Formula; Symmetry; System; Functional; Remark; Result
CsBi; Fm-3m, no. 225; neutral V_Cs center, Cs-rich; ML-r2SCAN+rVV10; -; ΔE_f 1.85 eV
LiMg6Zr2Pd4; C2/m; (111) surface; ML-r2SCAN; -; work function Φ 3.43 eV
AgMg2BS4; Pmn21, no. 31; S_B center; ML-HSE06; further charges may be stable; (+/0) donor level above the valence band 1.02 eV
Na5NbO5; C2/c, no. 15; -; ML-r2SCAN; without LO-TO splitting; top zone-centre optical mode 758 cm^-1
a-Al–Si–O–N (26.2 at.% Al, 15.4 at.% Si, 35 at.% O and 23.4 at.% N); -; -; an ML model of a learned potential; -; volumetric mass density 2.89 g/cm^3
Ti5Si3; I4/mcm, no. 140; -; ML-r2SCAN; -; direction-averaged coefficient of linear thermal expansion (CLTE) at 300 K 7.9 ppm/°C
YHf4Fe2SnPd2; P1, no. 1; -; ML-r2SCAN; -; intraband plasma frequency 2.20 eV
ThPSe4; P-1; -; ML-r2SCAN+rVV10 and PBEsol+U; -; total (electronic + ionic) dielectric constant 11.3